Machine-learning estimates for real and hypothetical materials (not simulated directly)

Crystal  Space group  System  Theory  Result
GdYP2O8  P21/m  at 300 K  ML-r²SCAN  isotopically pure lattice thermal conductivity 4 W/(m K)
FrBiSe2  R-3m  at 300 K  ML-r²SCAN+rVV10  isotopically pure lattice thermal conductivity 1.1 W/(m K)
Rb4P2O7  P63/mmc  at 300 K  ML-r²SCAN  isotopically pure lattice thermal conductivity 0.7 W/(m K)
Lu4C3  I-43d  temperature: 300  ML-r²SCAN  mean lattice thermal conductivity with one isotope of each element at 300 K by the Boltzmann equation in r2SCAN 6 W/(m K)
cadmium telluride (CdTe)  F-43m  -  ML-r²SCAN  mean lattice thermal conductivity with one isotope of each element at 300 K by the Boltzmann equation in r2SCAN 6 W/(m K)
AmSbO4  Pbcn  -  ML-r²SCAN  mean lattice thermal conductivity with one isotope of each element at 300 K by the Boltzmann equation in r2SCAN 5 W/(m K)
Sr2ZnP2  P3m1  -  ML-r²SCAN+rVV10  mean lattice thermal conductivity with one isotope of each element at 300 K by the Boltzmann equation in r2SCAN 2.6 W/(m K)
Be4As3PS12  P4mm  -  ML-r²SCAN+rVV10  mean lattice thermal conductivity with one isotope of each element at 300 K by the Boltzmann equation in r2SCAN 3 W/(m K)